Approximate values from a learned model for known or invented materials (not calculations):

ML-r²SCAN+rVV10 run on ZrS₂ monolayer in contact with RuAl(110) finished: unrelaxed interfacial cleavage energy = 1.99 J/m^2
ML-r²SCAN+rVV10 run on GaTe monolayer in contact with TiN(100) finished: unrelaxed interfacial cleavage energy = 0.53 J/m^2
ML-r²SCAN+rVV10 run on MoSi₂N₄ monolayer in contact with ZrSiS finished: unrelaxed interfacial cleavage energy = 0.32 J/m^2
ML-r²SCAN+rVV10 run on WSe₂ monolayer in contact with TiN(100) finished: unrelaxed interfacial cleavage energy = 0.64 J/m^2
ML-r²SCAN+rVV10 run on monolayer PdS2 on Zn(10-10) finished: unrelaxed interfacial cleavage energy = 0.44 J/m^2
ML-r²SCAN+rVV10 run on monolayer WS2 on Hf(0001) finished: unrelaxed interfacial cleavage energy = 2.57 J/m^2
ML-r²SCAN+rVV10 run on SnSe₂ monolayer in contact with Mo(111) finished: unrelaxed interfacial cleavage energy = 6.47 J/m^2
ML-r²SCAN+rVV10 run on TiS₃ monolayer in contact with Bi(011̄2) finished: unrelaxed interfacial cleavage energy = 0.38 J/m^2
ML-r²SCAN+rVV10 run on ZrNCl monolayer in contact with Nb(110) finished: unrelaxed interfacial cleavage energy = 0.78 J/m^2
ML-r²SCAN+rVV10 run on Bi₂Te₃ monolayer in contact with Pd(110) finished: unrelaxed interfacial cleavage energy = 2.61 J/m^2
ML-r²SCAN+rVV10 run on TiS₃ monolayer in contact with As(011̄2) finished: unrelaxed interfacial cleavage energy = 0.37 J/m^2
ML-r²SCAN+rVV10 run on GaSe monolayer in contact with Ni(111) finished: unrelaxed interfacial cleavage energy = 0.93 J/m^2
ML-r²SCAN+rVV10 run on BiOCl monolayer in contact with HfSiS finished: unrelaxed interfacial cleavage energy = 0.23 J/m^2
ML-r²SCAN+rVV10 run on monolayer SnS on AuIn2(111) finished: unrelaxed interfacial cleavage energy = 0.59 J/m^2
ML-r²SCAN+rVV10 run on BiOBr monolayer in contact with PtTe finished: unrelaxed interfacial cleavage energy = 0.24 J/m^2
ML-r²SCAN+rVV10 run on Sb₂Te₃ monolayer in contact with Bi(011̄2) finished: unrelaxed interfacial cleavage energy = 0.36 J/m^2
ML-r²SCAN+rVV10 run on monolayer SnSe on RhTe2 finished: unrelaxed interfacial cleavage energy = 0.43 J/m^2
ML-r²SCAN+rVV10 run on monolayer PtSe2 on Cu3Au(111) finished: unrelaxed interfacial cleavage energy = 1.06 J/m^2
ML-r²SCAN+rVV10 run on BiOBr monolayer in contact with Pt(110) finished: unrelaxed interfacial cleavage energy = 0.72 J/m^2
ML-r²SCAN+rVV10 run on monolayer GaTe on Ti3C2Cl2 finished: unrelaxed interfacial cleavage energy = 0.21 J/m^2
ML-r²SCAN+rVV10 run on SnS monolayer in contact with Pd(110) finished: unrelaxed interfacial cleavage energy = 3.01 J/m^2
ML-r²SCAN+rVV10 run on MoSSe monolayer (Se side down) in contact with Cd(101̄0) finished: unrelaxed interfacial cleavage energy = 0.43 J/m^2
ML-r²SCAN+rVV10 run on ZrNCl monolayer in contact with ZrSiSe finished: unrelaxed interfacial cleavage energy = 0.23 J/m^2
ML-r²SCAN+rVV10 run on GaSe monolayer in contact with Ni(100) finished: unrelaxed interfacial cleavage energy = 1.13 J/m^2
ML-r²SCAN+rVV10 run on MoSi₂N₄ monolayer in contact with TaN(110) finished: unrelaxed interfacial cleavage energy = 1.15 J/m^2
ML-r²SCAN+rVV10 run on HfSe₂ monolayer in contact with ZrC(100) finished: unrelaxed interfacial cleavage energy = 0.69 J/m^2
ML-r²SCAN+rVV10 run on HfSe₂ monolayer in contact with NiTe₂ finished: unrelaxed interfacial cleavage energy = 0.28 J/m^2
ML-r²SCAN+rVV10 run on monolayer Bi2Te3 on Mo(110) finished: unrelaxed interfacial cleavage energy = 3.06 J/m^2
ML-r²SCAN+rVV10 run on monolayer HfSe2 on Ni(111) finished: unrelaxed interfacial cleavage energy = 1.13 J/m^2
ML-r²SCAN+rVV10 run on SnSe₂ monolayer in contact with Au(100) finished: unrelaxed interfacial cleavage energy = 0.96 J/m^2
ML-r²SCAN+rVV10 run on monolayer MoSi2N4 on Td-WTe2 finished: unrelaxed interfacial cleavage energy = 0.26 J/m^2
ML-r²SCAN+rVV10 run on MoSi₂N₄ monolayer in contact with Co(0001) finished: unrelaxed interfacial cleavage energy = 0.46 J/m^2